# Surrogate-model predictions for materials that may not exist (not first-principles results)

Cr6Al6Rb2B9H3O34 [Pnma] | ML-r²SCAN | mh*: 17 m_0
fcc Al (110)/cubic SrO (100) stack | ML-r2SCAN+rVV10 with HSE06 band edges (remark: this method failed a lab check) | electron Schottky barrier: 0.8 eV
TiLa3 [I4/mmm] | ML-r²SCAN | intraband plasma frequency: 3.4 eV
In2Ge2S3 [P3m1] | ML-HSE | estimated electronic band gap: 0.7 eV
MoSe2 monolayer–a-Nd0.6Al0.4O1.5 interface | ML-r2SCAN with hybrid band edges (remark: a learned potential made the glass; this method failed a lab check; 4f levels left out) | conduction band offset (Nd0.6Al0.4O1.5 relative to MoSe2): 3.0 eV
IrZn4AlSr3 [P1] | ML-r²SCAN | shear modulus: 19 GPa
amorphous SiZrON (32.4 at.% Si, 7.6 at.% Zr, 20.4 at.% O and 39.6 at.% N) | ML-r2SCAN with HSE06's shift (remark: a learned potential made the glass; this method failed a lab check) | estimated optical band gap (Tauc): 3.6 eV
Pa2SrRb2O7 [Pnna] | ML-r²SCAN | mh*: 2.4 m_0
Mn2CaSb2 [P-3m1] | ML-r2SCAN+rVV10 and HSE06 | low-frequency dielectric constant: 14
VInKCl6 [P-31c] | ML-r2SCAN+U+rVV10 | effective mass of electrons: 1.2 m_0
amorphous Zn oxynitride with 40% N | ML-r2SCAN+rVV10 (remark: a learned potential made the glass) | modulus of elasticity: 89 GPa
ScLiBaS3 [Cmcm] | ML-r²SCAN | r2SCAN-BTE orientationally averaged lattice thermal conductivity at 300 K in the isotopically pure limit: 3.2 W/mK
CuY4O7 [C2/m] | ML-r²SCAN | r2SCAN-BTE orientationally averaged lattice thermal conductivity at 300 K in the isotopically pure limit: 5 W/mK
Ni2V2O7 (nickel pyrovanadate) [C2/m], K incorporated on the vanadium sublattice | ML-DD-RSH-CAM (remark: further charges may be stable) | (-1/0) thermodynamic transition level above the valence band edge: 2.1 eV
HfTiRhIr [P-1] | ML-r²SCAN | bulk elastic modulus: 205 GPa
PaCuMo2As [Pmmm], (001) surface | ML-r²SCAN | electron work function: 4.0 eV